Estimates, from a fitted model

# ML-estimated fundamental band gap [eV]; ML-estimated bulk modulus [GPa]; ML-estimated Debye temperature θ_D [K]
K2Pd0.25Pt0.75Br4: 1.6 13.4 139
Cu4AlS8: 1.3 69 315
Bi2SnBa3Se8: 0.9 39.1 187
BaNaTe2.94Se0.06: 1.1 22.5 151
Cd0.82Hg0.18Te: 0.9 40.1 153
LiGeI3: 2.1 16.8 137
Gd0.58Sc1.42Se3: 1.1 67 267
Cs2Sn0.97Te0.03Cl6 (Fm-3m): 4.2 9.8 130
W0.94Mo0.06O3: 2.7 106 392
K6Ta2.31Nb1.69S25: 2.0 19.4 208
In0.94Ga0.2As0.06P0.8: 1.2 66 285
InO2H0.94K0.06: 3.8 112 435
Ge0.98Au0.02: 0.68 69 324
LaCd2.25Zn0.75P3: 0.70 62 278
Gd3H5WCl4O12: 4.0 49.8 273
CuInSe1.89Te0.11: 1.0 55 223
LiBi2.88Er0.12I2S4: 1.3 30.3 166
NiY2SrO5 (No. 62): 2.5 137 423
Sn0.19Ca0.81S: 2.6 61 364
Cs3YH8O7: 5.2 24.0 227
W2V2Sr2O11: 1.7 100 375
GaSb0.03P0.97: 2.2 85 435
PrCr3B4O12: 3.4 180 634
FeCu2Se2: 0.8 64 236